Estimates for ideal, clean interfaces

- Hf(0001) on NbC(110) (rock salt structure): ML-r²SCAN+rVV10 (remark: this method has passed no lab check, and failed one on pairs that react) work of separation (WoS) 4.96 J m-2
- Fm$\bar{3}$m aluminum(110)/Fd$\bar{3}$m cobalt chromite (110): ML-r²SCAN+rVV10 (remark: this method failed a lab check: work of separation) work of interfacial separation 2.68 J m-2